Estimates for ideal, clean interfaces

With surrogate r²SCAN+rVV10, we obtain for the hexagonal Ti2GaC(0001)/cubic SrF2(111) interface (remark: this method failed a lab check: work of separation) a work of interfacial separation of 0.94 J/m². With surrogate r²SCAN+rVV10, we obtain for the tetragonal MnPd(110)/cubic C(100) interface (remark: this method failed a lab check: work of separation) a work of interfacial separation of 4 J/m². With surrogate r²SCAN+rVV10, we obtain for the cubic LaMg(110)/tetragonal CoPt(001) interface a work of interfacial separation of 3.81 J/m². With surrogate r²SCAN+rVV10, we obtain for the bcc K(110)/TiSi2(010) [Cmcm] interface a work of interfacial separation of 1.11 J/m². Calculations on the tetragonal Cu2HgSiTe4(001)/zinc-blende ZnTe(100) interface with surrogate r²SCAN+rVV10 yield a work of interfacial separation of 0.8 J/m². With surrogate r²SCAN+rVV10, we obtain for the hexagonal NbSi2(10-10)/L12 Ni3Si(100) interface a work of interfacial separation of 4.81 J/m². With surrogate r²SCAN+rVV10, we obtain for the rhombohedral Y2C(0001)/hcp Os(0001) interface a work of interfacial separation of 3.8 J/m². Calculations on the cubic Ir(111)/tetragonal Pd4S(100) interface with surrogate r²SCAN+rVV10 yield a work of interfacial separation of 3.75 J/m². Calculations on Pm-3m BaSnO3(110) on I-42d CuInSe2(103) with surrogate r²SCAN+rVV10 yield a work of interfacial separation of 1 J/m². With surrogate r²SCAN+rVV10, we obtain for the tetragonal TiAl3(101)/cubic ZrC(100) interface a work of interfacial separation of 2.4 J/m². With surrogate r²SCAN+rVV10, we obtain for the rhombohedral AlF3(10-14)/cubic SrF2(110) interface a work of interfacial separation of 0.58 J/m². Calculations on the orthorhombic Cr3C2(001)/tetragonal V8N(110) interface with surrogate r²SCAN+rVV10 yield a work of interfacial separation of 5.16 J/m².